Rough figures, taken from calculations and perturbed at random.

Approximate r²SCAN+rVV10 with HSE06 band edges puts the conduction band lineup (TlErS<sub>2</sub> measured from Ba<sub>2</sub>PCl) for the rhombohedral TlErS<sub>2</sub> (0001)/rhombohedral Ba<sub>2</sub>PCl (0001) heterointerface (remark: 4f levels left out) at about 0.3 eV.
With exchange and correlation described by approximate r²SCAN+rVV10 with HSE06 band edges, the conduction band lineup (MgGeAs<sub>2</sub> measured from SrHfO<sub>3</sub>) for the chalcopyrite MgGeAs<sub>2</sub> (001)/orthorhombic SrHfO<sub>3</sub> (010) heterointerface is -1.7 eV.
With exchange and correlation described by approximate r²SCAN+rVV10 with HSE06 band edges, the conduction band lineup (Cu<sub>2</sub>ZnGeS<sub>4</sub> measured from SrWO<sub>4</sub>) for I-42m Cu2ZnGeS4(001) on I41/a SrWO4(001) is about -0.5 eV.
The approximate r²SCAN+rVV10 with HSE06 band edges value of the conduction band lineup (MgAl<sub>2</sub>O<sub>4</sub> measured from Al<sub>2</sub>O<sub>3</sub>) for Fd-3m MgAl2O4(100) on C2/m Al2O3(100) is 0.2 eV.
If you need the conduction band lineup (GaP measured from Sb<sub>2</sub>Se<sub>3</sub>) for F-43m GaP(100) on Pnma Sb2Se3(100), approximate r²SCAN+rVV10 with HSE06 band edges gives about 0.20 eV.
For Pmn21 AgCu2PS4(010) on P-4m2 CdZnTe2(100) [zincblende (110)], the conduction band lineup (AgCu<sub>2</sub>PS<sub>4</sub> measured from CdZnTe<sub>2</sub>) at the approximate r²SCAN+rVV10 with HSE06 band edges level of theory is about 0.53 eV.
The conduction band lineup (WSe<sub>2</sub> measured from BP) that approximate r²SCAN+rVV10 with HSE06 band edges assigns to the hexagonal WSe<sub>2</sub> (0001)/cubic BP (111)B heterointerface is -0.16 eV.
In approximate r²SCAN+rVV10 with HSE06 band edges, the conduction band lineup (LaInO<sub>3</sub> measured from XeF<sub>4</sub>) associated with Pnma LaInO3(100) on P21/c XeF4(10-2) is about 0.22 eV.
The conduction band lineup (CsGeI<sub>3</sub> measured from InGaSb<sub>2</sub>) obtained with approximate r²SCAN+rVV10 with HSE06 band edges for R3m CsGeI3(11-20) on P-4m2 InGaSb2(001) [zincblende (100)] is about 0.4 eV.
